Estimates, from a fitted model

For each compound: ML-estimated highest Raman-active frequency [cm-1]; ML-estimated bulk modulus [GPa]; ML-estimated rigidity modulus [GPa]; ML-estimated average atomic volume [Å³]
Ba0.01Ca0.99V3O7, 1049 44.4 35 12.97
Ba2CrFeO6, 741 135 62 13.25
Bi3 Na1 O14 Rh6, 670 140 48 12.25
CrH6O6S2As4, 2203 20.9 13 13.82
B12 Mg1, 1063 200 190 7.66
Sr2H4PtC3, 2989 41.2 24 13.17
Ru0.58Cr0.42O2, 746 237 100 10.12
Br1 F6 Na1, 598 15.7 10 14.64
Na2 O2 Pd1, 536 72 33 13.22
Ho1 P1 S4, 579 45.9 21 22.7
Bi6 O16 Pt4 S1, 901 68 27 14.82
Gd7 O12, 598 135 60 15.09
F4 Li1 O1 V1, 991 22.1 18 12.21
Ba1 Fe5 K1 O9, 800 102 40 13.88
Cs1 H9 Na1 Re1 (Pnma, #62), 2063 15.6 9 12.67
Pb0.19Sr0.81MoO4, 899 69 32 14.59
B4 Ga3 O12 Tb1, 1346 179 73 9.54
Sr0.8Ba0.2O, 338 88 52 17.84
TbI, 133 36.5 19 31.1
Co9 I2 O18 Ta4, 807 117 46 12.79
Gd2SnCl2, 227 39.5 20 28.5
As2 Sr1, 232 41.6 24 25.9
K1 O9 Si3 Ta1, 1161 74 46 14.25
KZn0.01Co0.99O2.06, 686 72 31 14.54
MnCu2SeS4, 400 55 22 19.29
La0.2Tb0.8MnO3, 648 164 75 11.73
N2 Pt1 Rb2, 1079 32.8 15 23.3
Ba1 Cl4 Ni1 (I41/a, #88), 318 30.7 12 25.5
Ge2 Rb1 Sc1, 298 34.7 21 26.7
Li2 O8 W2 Zn1, 906 97 45 11.01
Ba5 O7 Zn2, 563 82 36 18.10
I4 Li2 Pt1 (P4/mmm, #123), 290 14.0 7.5 32.3